Estimated by a model fitted to DFT

| Crystal | Method | Remark | Result |
|---|---|---|---|
| Fm-3m Rh2P(111) on Pm-3m Ti3AlN(111) | ML-r²SCAN+rVV10 | - | work of separation per unit area 3.9 J m⁻² |
| Cmcm SrSn(001) on Pnma SrCO3(001) | ML-r²SCAN+rVV10 | this method failed a lab check: work of separation | work of separation per unit area 0.8 J m⁻² |
| Be(0001)/ZnAl2O4(001) (spinel structure) | ML-r²SCAN+rVV10 | this method failed a lab check: a work of adhesion's change between two substrates | interface separation energy 0.9 J m⁻² |
| cubic BP(110) covered by rhombohedral BiFeO3(11-20) | ML-r²SCAN+rVV10 | - | work of separation per unit area 2.3 J m⁻² |
| orthorhombic CaNb2O4(100) covered by 3C-Ag(110) | ML-r²SCAN+rVV10 | this method failed a lab check: work of separation | work of separation per unit area 1.2 J m⁻² |
| cubic InP(100) covered by cubic Li2Se(110) | ML-r²SCAN+rVV10 | - | work of separation per unit area 0.6 J m⁻² |
| tetragonal Mo5Si3(110) covered by tetragonal FePt(101) | ML-r²SCAN+rVV10 | - | work of separation per unit area 4.4 J m⁻² |
| F-43m ScAuSn(110) on P63/mmc LiO(10-12) | ML-r²SCAN+rVV10 | - | work of separation per unit area 4 J m⁻² |
| face-centered cubic Au(100) covered by tetragonal HfSiS(001) | ML-r²SCAN+rVV10 | - | work of separation per unit area 0.9 J m⁻² |
| NaCl-type NaI(110) covered by monoclinic MoTe2(001) | ML-r²SCAN+rVV10 | this method failed a lab check: work of separation | work of separation per unit area 0.2 J m⁻² |
| zinc-blende AgI(110) covered by hexagonal Nb2AlC(0001) | ML-r²SCAN+rVV10 | this method failed a lab check: work of separation | work of separation per unit area 1.9 J m⁻² |
| trigonal AgScSe2(0001) covered by hexagonal AlB2(0001) | ML-r²SCAN+rVV10 | this method failed a lab check: work of separation | work of separation per unit area 1.4 J m⁻² |
| CuAu(101) on V-ended V3Si(001) (A15 structure) | ML-r²SCAN+rVV10 | this method has passed no lab check, and failed one on pairs that react | interface separation energy 3.1 J m⁻² |
| α-SeO2(100) covered by tetragonal Ta2Ni(110) | ML-r²SCAN+rVV10 | this method failed a lab check: work of separation | work of separation per unit area 6.5 J m⁻² |
| L12 ThRh3(100) covered by tetragonal NbP(101) | ML-r²SCAN+rVV10 | - | work of separation per unit area 5 J m⁻² |
| β-Zr2N2S(0001) covered by orthorhombic Rb2PtS2(011) | ML-r²SCAN+rVV10 | - | work of separation per unit area 0.5 J m⁻² |
| orthorhombic RuSb2(110) covered by cubic ZrRu(110) | ML-r²SCAN+rVV10 | this method failed a lab check: work of separation | work of separation per unit area 3 J m⁻² |
| tetragonal Ir3Si(001) covered by B2 TmTl(100) | ML-r²SCAN+rVV10 | - | work of separation per unit area 4.6 J m⁻² |
| B1 TbTe(100) covered by rutile-type RuO2(100) | ML-r²SCAN+rVV10 | - | work of separation per unit area 3.1 J m⁻² |
| delafossite PtCoO2(0001) covered by hexagonal NbSi2(10-10) | ML-r²SCAN+rVV10 | - | work of separation per unit area 5.9 J m⁻² |
| P4/mmm NbRu(111) on Cmmm Ta5B6(010) | ML-r²SCAN+rVV10 | - | work of separation per unit area 5.9 J m⁻² |
| K2NiF4-type Ba2ZrS4(001) covered by tetragonal Ag2BaGeS4(001) | ML-r²SCAN+rVV10 | - | work of separation per unit area 0.6 J m⁻² |
| Pnma Ni2Ge(100) on F-43m ZnTe(110) | ML-r²SCAN+rVV10 | this method failed a lab check: work of separation | work of separation per unit area 1 J m⁻² |
| cubic NaBr(100) covered by tetragonal CuInSe2(110) | ML-r²SCAN+rVV10 | - | work of separation per unit area 0.2 J m⁻² |